# Estimates from a network trained on simulations for possibly hypothetical materials

Ra(OH)Br (space group Pnma), interstitial Br, defect formation energy minimized over growth conditions by ML-r2SCAN with HSE06 band edges (remark: further charges may be stable) => defect formation enthalpy with the Fermi energy at midgap 2.06 eV
Bi$_2$In$_4$S$_9$ (space group P-3c1), F on the S site, defect formation energy minimized over growth conditions by ML-r2SCAN with HSE06 band edges (remark: further charges may be stable) => defect formation enthalpy with the Fermi energy at midgap 0.17 eV
Ti$_3$GeO$_8$ (space group C222), vanadium on the Ti site by an ML model of the study of a defect (r2SCAN, against HSE06's band edges) (remark: further charges may be stable) => E$_f$(defect) at E$_F$ = (E$_V$ + E$_C$)/2 for the most favorable chemical potentials -0.28 eV
Ca$_2$BeZn$_3$P$_4$ (space group P2$_1$/m), Li on the Zn site by an ML model of the study of a defect (r2SCAN, against HSE06's band edges) (remark: further charges may be stable) => E$_f$(defect) at E$_F$ = (E$_V$ + E$_C$)/2 for the most favorable chemical potentials -0.37 eV
Ba2Ag(PO4)2 (space group C2/m), Ni on Ag's site, in the growth that favours it most by ML-r2SCAN with HSE06 band edges (remark: further charges may be stable) => defect formation enthalpy with the Fermi energy at midgap 0.51 eV
Sb$_2$PS$_2$ (space group C2/m), H in an interstitial position by an ML model of the study of a defect (r2SCAN+rVV10, against HSE06's band edges) (remark: further charges may be stable) => E$_f$(defect) at E$_F$ = (E$_V$ + E$_C$)/2 for the most favorable chemical potentials 1.19 eV
Ba(AlF$_4$)$_2$ (space group C2/m), H in an interstitial position, defect formation energy minimized over growth conditions by ML-r2SCAN with HSE06 band edges (remark: further charges may be stable) => defect formation enthalpy with the Fermi energy at midgap 1.46 eV
Sr$_2$HfS$_4$ (space group Pbca), Nb on the Hf site, defect formation energy minimized over growth conditions by ML-r2SCAN+rVV10 with HSE06 band edges (remark: further charges may be stable) => defect formation enthalpy with the Fermi energy at midgap 0.49 eV
Ca$_6$HfO$_8$ (space group Fm-3m), La on the Ca site, defect formation energy minimized over growth conditions by ML-r2SCAN with HSE06 band edges (remark: further charges may be stable) => defect formation enthalpy with the Fermi energy at midgap -0.95 eV
Sr$_2$Bi$_2$O$_5$ (space group P2$_1$/m), N on the O site, defect formation energy minimized over growth conditions by ML-r2SCAN with HSE06 band edges (remark: further charges may be stable) => defect formation enthalpy with the Fermi energy at midgap 3.11 eV
SrAs$_2$ (space group P2$_1$/c), Ge on the As site, defect formation energy minimized over growth conditions by ML-r2SCAN with HSE06 band edges (remark: further charges may be stable) => defect formation enthalpy with the Fermi energy at midgap 0.81 eV
CaGaTlS$_4$ (space group P4/nbm), Ni on the Ga site, defect formation energy minimized over growth conditions by ML-r2SCAN with HSE06 band edges (remark: further charges may be stable) => defect formation enthalpy with the Fermi energy at midgap 0.91 eV